Estimates, from a fitted model

compound | ML-estimated band gap [electron volts]
Rb2In3CuSe6 is 1.6
AsH6LiO6 is 5.6
Li3La0.3Sm0.7As2 is 0.8
BiCa2GaSe5 is 1.8
NdAgTe2 is 1.2
Ta0.99Nb0.01Lu4ClO8 is 4.2
MgCu1.4Au0.6SiS4 is 2.8
SrHoMn2O6 is 1.2
Sr2SmSbS5 is 2.0
OsGa2.7In0.3 is 0.58
Bi2Si2O7 is 3.9
CH6N0.25Ni0.75SnI3 is 1.4
InAs0.75P0.25 is 0.59
CsTl0.84I0.15Cl2.85 is 2.8
Cd0.04Zn0.96Ga2Se4 is 2.4
Fe1.98Sc0.02O3 is 2.2
Zn3AsN is 0.8
SrCrF3 is 2.8
Cs6MnO4 is 1.7
Pb0.01Sn0.99Cl2 is 3.8
Cu0.45Al1.55Se1.9 is 2.2
Ba0.95Sr0.05ZnSO is 3.8
WS1.84Se0.16 is 2.0
AgBi0.97Al0.03P2S6 is 1.7
Cd0.91Zn0.09O is 2.6
Ca3Sc2Mn2S2O5 is 2.1
Nb2PdSe2S4 is 0.76
Ba1.88Sr0.12O7W2 is 2.1
Cr0.5Co0.5GeTe3 is 0.28
ZnO0.96S0.04 is 3.2
Sm0.6Gd1.4O3 is 5.1
Ba2TaN3 is 2.3